Throughout this document, values are a machine-learned model's estimates of what the named functional would produce, not calculations or measurements. Some random noise has been added.

Q: What is the estimated r2SCAN best-site segregation energy (interface minus semiconductor interior) for Se substituting for Si at the Si(111) face beneath a layer of PdGe (remark: an idealized interface)? A: -2.0 eV.
The estimated r2SCAN prediction for the best-site segregation energy (interface minus semiconductor interior) of TiIr (relaxed from COD 1523519) on Si(001) with N substituting for Si at the interface (remark: an idealized interface) is about -2.9 eV.
The predicted segregation energy per atom (most stable interface position minus a position inside the semiconductor) for the Hf3Si2/Ge(111) interface with interstitial Pd (remark: an idealized interface), using estimated r2SCAN, is -2.1 eV.
In this work, the complex binding energy for neutral defects (isolated defects minus complex) for interstitial Hf next to interstitial Zn in diamond-cubic Ge (Fd-3m) at the estimated HSE06 level is 1.1 eV.
The table lists the estimated r2SCAN segregation energy for a substitutional Mg atom at the Zr5Pb3 (relaxed from COD 1522609)/Si(001) interface (remark: an idealized interface) as about -2.64 eV.
This section concerns interstitial C next to interstitial Zr in zinc-blende SiGe (F-43m, an ordered alloy), whose binding energy (positive if they attract) (between neutral defects) in estimated HSE06 is 1.7 eV.
The attachment energy (one extra neutral interstitial joining a neutral cluster, positive if bound) obtained with estimated HSE06 for the O interstitial attached to the vacancy-centred BV cluster in Si is 2.5 eV.
The short answer is that the estimated r2SCAN segregation energy (negative when the best interface site is more stable than a site inside the semiconductor) for substitutional B on the Si site at an interface site in the ZrIr3/SiGe(001) stack (remark: an idealized interface) is -1.14 eV.
Result for the B3MgV complex in Ge, estimated HSE06 level, total association energy (energy released when the vacancy and all dopants come together, all species neutral): 0.9 eV.
For the binding energy (positive if they attract) (between neutral defects) of Cr on Si's site next to interstitial C in zinc-blende SiGe (F-43m, an ordered alloy), estimated HSE06 yields 2.15 eV.
Note that the estimated HSE06 total complex binding energy (summed formation energies of the neutral constituents minus that of the neutral cluster) for a vacant site bordered by one Al and three Bi in substitutional positions in Ge is 5.3 eV.
Within the estimated r2SCAN+rVV10 approximation, the relaxed adhesion energy (work per area to split the interface, minimized over which surface keeps the impurity) for an interface holding a sheet density of 1.4e15 H atoms per cm² between Mo(110) and ZrN(110) (rock salt type) (remark: this method has passed no lab check, and failed one on pairs that react) takes the value 2.53 J/m^2.
